This document contains no calculations or measurements, only machine-learned estimates of what each named method would give. Some random noise has been added.

The estimated r2SCAN value of the segregation energy (dopant energy at the best interface site minus that inside the semiconductor) for interstitial Zn at the junction of Rh2Sb (relaxed from COD 7222905) and Si(110) (remark: an idealized interface) is -1.6 eV.
Density functional theory with estimated r2SCAN puts the segregation energy (final minus initial energy as the dopant leaves the semiconductor interior for the best interface site) for an interstitial Mn atom placed at the Ir-on-Si(111) interface (remark: an idealized interface) at -1.86 eV.
Turning to P at a site normally held by Si at the interface of Si(001) with an overlayer of La (remark: an idealized interface), the estimated r2SCAN segregation energy per dopant atom amounts to about -1.71 eV.
Estimated r2SCAN predicts the bulk-to-interface transfer energy (dopant energy at the best interface site minus that in the semiconductor) for the Hf (hcp)/Ge(110) interface with a single Bi atom replacing Ge (remark: an idealized interface) to be -0.9 eV.
Estimated r2SCAN | a single N interstitial at the interface that Si(111) forms with BaGe (remark: an idealized interface) | dopant segregation energy (best interface site relative to the semiconductor interior, negative if the interface is preferred) | about -1.5 eV
The estimated r2SCAN prediction for the segregation energy per dopant atom of an interface between Sc5Pb3 and Ge(001) containing an extra Ag atom between lattice sites (remark: an idealized interface) is -2.27 eV.
Property: bulk-to-interface transfer energy (dopant energy at the best interface site minus that in the semiconductor); system: Zr2Si on Ge(111) with S on the Ge sublattice at the interface (remark: an idealized interface); estimated r2SCAN value: -3.7 eV.
The estimated r2SCAN prediction for the energy of segregation (dopant at the optimal interface site minus dopant in the semiconductor) of the Na_i defect at the interface that SiGe(110) forms with Ta (remark: an idealized interface) is -1.6 eV.
The segregation energy (minimum dopant energy over interface sites minus its energy within the semiconductor) obtained with estimated r2SCAN for the Pt interstitial in the interfacial region of Pt2Ge/Si(001) (remark: an idealized interface) is -2.3 eV.
The bulk-to-interface segregation energy that estimated r2SCAN assigns to the Ti3Au/Si(001) interface with one Cr atom in an interstitial position (remark: an idealized interface) is -2.4 eV.
The value we adopt for the estimated r2SCAN best-site segregation energy of an interface between Ru and Ge(111) containing the Ag_i defect (remark: an idealized interface) is -2.1 eV.
For the Mn_i defect at the interface of SiGe(001) with an overlayer of MoIr (remark: an idealized interface), the estimated r2SCAN interface segregation energy (referenced to the dopant inside the semiconductor, negative if the best interface site attracts it) is -2.14 eV.
